Surrogate-model predictions

Compound  Symmetry  Case  Method  Remark  Result
polar orthorhombic HfO2  -  C_O-K_i complex  ML-HSE06  -  binding energy associated with C_O(-2) + K_i(+1) → C_O–K_i(-1) 0.75 eV
α-Al2O3  R-3c  one Cu atom in an interstitial position paired with Be on the Al sublattice at nearest-neighbour distance  ML-predicted HSE06  shallow levels aren't counted  0/-2 level relative to the VBM 7.64 eV